Estimated by a model fitted to DFT

ML-predicted HSE06 predicts that P occupying one Si site immediately neighbouring the Se_Si substitutional defect in 4H-SiC has a neutral-state association energy of 0.47 eV.
ML-estimated HSE06 predicts that a Ga_Zr substitution paired with In replacing a Hf atom in Hf0.5Zr0.5O2 in hafnia's polar orthorhombic form, with Hf and Zr in alternate (001) planes (remark: shallow levels aren't counted) has a thermodynamic -2/-4 level above the valence band of 5.46 eV.
ML-estimated HSE06 predicts that the first-neighbour pair formed by substitutional P on the Al site and Ge on the Al sublattice in wurtzite AlN [P63mc] has a binding energy with pair and constituents neutral of 1.06 eV.
estimated HSE06 predicts that the Be-on-Si substitution next to one H atom in an interstitial position in orthorhombic Si2N2O has a binding energy of the complex formed via Be_Si(-1) + H_i(+1) → Be_Si–H_i(0) of 1.87 eV.
surrogate HSE06 gives the 1NN complex of a single Li atom replacing Al with C on the O sublattice in α-Al2O3 [R-3c] a fixed-charge binding energy for C_O(-1) + Li_Al(-2) → C_O–Li_Al(-3) of -1.32 eV.
ML-predicted r2SCAN predicts that Cd on interstitial sites in charge state 0 in YF3 [Pnma] (orthorhombic) has a hopping barrier for long-range diffusion of 0.62 eV.
surrogate HSE06 predicts that carbon substituting for oxygen next to a lithium atom occupying an indium site in bixbyite In2O3 [Ia-3] has a binding energy in the neutral charge state of 6.42 eV.
ML-predicted r2SCAN predicts that Sb in interstitial configuration with charge +1 in MgO (rock-salt) has a migration enthalpy of 1.05 eV.
ML-estimated HSE06 gives F on O's site next to interstitial C in monoclinic ZrO2 (remark: shallow levels aren't counted) a location of ε(+2/+1) above the valence band edge of 2.85 eV.
ML-predicted r2SCAN predicts that Be_Si–V_Si pair in NiSi [Pnma] (orthorhombic) has a long-range migration barrier of 1.21 eV.
ML-predicted r2SCAN predicts that Si_As with a neighbouring V_As, q = +2 in In0.5Ga0.5As, with In and Ga in alternate (001) planes (the real alloy is mostly random) has a migration barrier of 2.03 eV.
estimated HSE06 gives Ag on Ga's site next to Hf on Ga's site in cubic GaAs a binding energy at E_F = the valence band's top of 0.15 eV.
ML-predicted HSE06 gives Nb on Hf's site next to interstitial Be in monoclinic HfO2 a binding energy (positive if they attract) (Fermi level at mid-gap) of -0.3 eV.
ML-estimated HSE06 gives a single P atom replacing Si paired with Hf substituting for Si at nearest-neighbour distance in β-Si3N4 a pair binding energy for a Fermi level at the conduction band's bottom of -0.49 eV.
ML-estimated HSE06 predicts that interstitial Cu paired with a Cu atom at an interstitial site in diamond cubic Si [Fd-3m] (remark: shallow levels aren't counted) has a +1/0 level, VBM-referenced of 0.67 eV.
estimated HSE06 gives a nearest-neighbor pair of a Se_O substitution and a Li_La substitution in rhombohedral LaAlO3 [R-3c] a complex binding energy for total charge +4 of 3.21 eV.
ML-HSE06 gives Se at a site normally held by S directly beside the Cr interstitial in 2H-MoS2 [P63/mmc] a binding energy for Se_S(0) + Cr_i(+1) → Se_S–Cr_i(+1) of -0.02 eV.
surrogate HSE06 predicts that a nearest-neighbor pair of a C_i interstitial and a F atom occupying an O site in hexagonal La2O3 (remark: shallow levels aren't counted) has a +3/+1 level, VBM-referenced of 2.84 eV.
surrogate HSE06 predicts that a La_Ti substitution next to a fluorine atom at an interstitial site in anatase TiO2 has an association energy for La_Ti(0) + F_i(0) → La_Ti–F_i(0) of 1.02 eV.
ML-HSE06 gives the nearest-neighbour pair of Ba on the Si sublattice and Zr occupying one Si site in α-quartz SiO2 (remark: shallow levels aren't counted) a transition level below conduction band (-1/-2) of 4.15 eV.
ML-estimated HSE06 gives Ca on Sr's site next to Ta on Ti's site in tetragonal SrTiO3 [I4/mcm] a binding energy for Ca_Sr(0) + Ta_Ti(+1) → Ca_Sr–Ta_Ti(+1) of -0.14 eV.
ML-HSE06 predicts that the Zn_Ga-Cl_i complex in hexagonal GaN has a binding energy of the -1 complex of 0.55 eV.
ML-predicted HSE06 predicts that a complex of manganese substituting for yttrium and a phosphorus atom occupying an oxygen site in bixbyite Y2O3 has a E_B (neutral) of 2.01 eV.
ML-predicted HSE06 gives Fe interstitial in the +3 charge state in ZnTe (zinc-blende) a migration barrier of 0.78 eV.
estimated r2SCAN predicts that the Br_O-V_O pair in charge state +3 in β-Ga2O3 has an activation energy for migration of 2.06 eV.
surrogate HSE06 gives the N-on-O substitution and a single Fe atom replacing In on neighbouring sites in InGaZnO4 [P2/m] (an ordered alloy) (remark: shallow levels aren't counted) a thermodynamic charge transition level (+3/0) from the valence band of 1.26 eV.
surrogate r2SCAN predicts that the As interstitial, q = -1 in bulk 2H-WS2 has a diffusion barrier of 0.84 eV.
surrogate HSE06 gives P at a site normally held by O with substitutional Mg on the Sn site as its nearest neighbour in litharge-type SnO (remark: shallow levels aren't counted) a 0/-1 thermodynamic level below the CBM of 0.29 eV.
surrogate HSE06 gives F substituting for N next to interstitial Ni in cubic BN (remark: shallow levels aren't counted) a thermodynamic charge transition level (+2/+1) from the valence band of 2.69 eV.
ML-predicted HSE06 gives Hf in place of one Sc atom beside Cu in place of one Sc atom in cubic Sc2O3 [Ia-3] (remark: shallow levels aren't counted) a (0/-1) level measured from the valence band maximum of 2.7 eV.
ML-predicted r2SCAN gives Cr in interstitial configuration, q = +2 in cuprite Cu2O a migration enthalpy of 0.78 eV.
estimated r2SCAN predicts that migration of interstitial chromium in C [Fd-3m] (diamond-cubic, charge 0) has an energy barrier for diffusion (excluding formation) of 2.64 eV.